Properties predicted by machine learning (not first-principles results)

crystal & space group & theory & result \\
\hline
Ca$_2$SnO$_5$ (calcium tin oxide) & P2$_1$2$_1$2, orthorhombic & ML-r2SCAN+rVV10 shifted to the HSE06 gap & photon energy hν at the 10 per micron onset of direct absorption 5.36 eV \\
intermetallic BaRhZn$_2$Ga & P4/mmm, tetragonal & ML-r2SCAN & electronic DOS g(E$_F$) 0.396 per eV per atom \\
Rb3Ac3NpS8 & R-3m & ML-r2SCAN & predicted energy gap including spin-orbit interaction 1.41 eV \\
intermetallic BaGaPd & P-6m2, hexagonal & ML-r2SCAN & DOS at the Fermi level (SOC included) 0.66 per eV per atom \\
RhMoB$_4$ (rhodium molybdenum boride) & P6/mmm, hexagonal & ML-r2SCAN & C11 603 GPa \\
ordered MgGeAs$_{0.5}$P$_{1.5}$ & C2, monoclinic & ML-r2SCAN & F$_{vib}$(1000 K) -314 meV atom⁻¹ \\
GaTc2Os3Pd4W8 & R-3m & ML-r2SCAN & compressional wave velocity 5.27 km s⁻¹ \\
intermetallic CaPdAl$_2$ & Cmcm, orthorhombic & ML-r2SCAN & C13 47 GPa \\
C$_{11}$H$_{10}$N$_2$O$_5$ & P-1, triclinic & ML-r2SCAN & F$_{vib}$(200 K) 192.7 meV atom⁻¹ \\
C$_{26}$H$_{10}$F$_2$N$_4$Se$_2$ & P-1, triclinic & ML-r2SCAN & r2SCAN band gap without spin-orbit coupling 0.57 eV \\
intermetallic MoRu$_3$ & P6$_3$/mmc, hexagonal & ML-r2SCAN & C13 196 GPa \\
Cmc21 Gd3GaO6(110) on Pbcn W2C(111) & - & ML-r2SCAN+rVV10 & d$_{min}$ (film–substrate) 1.98 Å \\
KSiAs & P6$_3$mc, hexagonal & ML-HSE06 & predicted smallest direct gap 1.48 eV \\
intermetallic TaPtCr$_2$ & Immm, orthorhombic & ML-r2SCAN & density of states at the Fermi level 0.596 per eV per atom \\
Ca$_8$MnCrIn$_2$Si$_5$ & C2/m, monoclinic & ML-r2SCAN & density of states at the Fermi level 0.237 per eV per atom \\
AgGaGeTe$_4$ & I-4, tetragonal & ML-r2SCAN+rVV10 and r2SCAN & maximum longitudinal piezoelectric coefficient d$_{33}$* 2.9 pC/N \\
BaNaAlO$_{12}$ (barium sodium aluminum oxide) & R3, rhombohedral & ML-r2SCAN & energy of cohesion 3.67 eV per atom \\
BaVAsO6 & P312 & ML-r2SCAN+U and HSE06 & highest electromechanical coupling constant K² (thickness mode) 0.09 % \\
Ba$_8$Ca$_7$YSi$_{16}$ (barium calcium yttrium silicide) & Amm2, orthorhombic & ML-r2SCAN & Young's modulus 75 GPa \\
Er2ZnS4 & Fd-3m & ML-r2SCAN & reflectance R (hν < E$_g$) 0.172 \\
CaCr$_3$Te$_4$P$_3$ & P2$_1$3, cubic & ML-r2SCAN & magnetic transition temperature (MFA) 506 K \\
Bi$_3$SbAs$_2$ & Cmc2$_1$, orthorhombic & ML-r2SCAN & polaron effective mass m*$_p$ (electron) 0.153 mₑ \\
La3Mg4Sn4 & Immm & ML-r2SCAN & predicted energy gap including spin-orbit interaction 0.00 eV \\
ordered Cd$_{0.5}$Mg$_{0.5}$Te (101) surface & I-42d, tetragonal & ML-r2SCAN+rVV10 & predicted surface band gap 1.66 eV \\
intermetallic Ca$_4$In$_{10}$AgPb & P4/nbm, tetragonal & ML-r2SCAN & predicted energy gap including spin-orbit interaction 0.00 eV \\
ordered BaSe$_{0.5}$Te$_{0.5}$ & R-3m, rhombohedral & ML-r2SCAN+rVV10 & effective mass of holes in the a–b plane 0.74 mₑ \\
CrRe2O8 & C2/m & ML-r2SCAN+U & maximum integrated spin magnetization within an atomic sphere 3.03 μ_B \\
Sr$_3$CoNbO$_7$ (strontium cobalt niobium oxide) & P1, triclinic & ML-r2SCAN+U and HSE06 & maximum longitudinal piezoelectric coefficient e$_{33}$* 1.84 C/m² \\
intermetallic MgNi$_9$Zn$_2$ & P3, trigonal & ML-r2SCAN & spontaneous magnetization 0.360 T \\
Rb$_5$HgF$_7$ (rubidium mercury fluoride) & P2$_1$/m, monoclinic & ML-r2SCAN & polaron effective mass m*$_p$ (electron) 3.00 mₑ \\
Sr5Cd2Sb5F & Cmcm & ML-r2SCAN+rVV10 & ratio of bulk modulus to shear modulus 1.66 \\
MgSc$_2$SnO$_6$ (magnesium scandium tin oxide) & R3, rhombohedral & ML-r2SCAN+U & K 166 GPa \\